Rough figures, taken from calculations and perturbed at random

[approximate HSE06 hybrid DFT] baddeleyite-type HfO2, Sn_{Hf}–La_{Hf} complex: transition level above valence band (0/-1) = 1.08 eV
[approximate HSE06 hybrid DFT] monoclinic ZrO2 (space group P2_1/c, monoclinic), Si_{Zr}–N_{O} complex: transition level above valence band (+2/-1) = 1.89 eV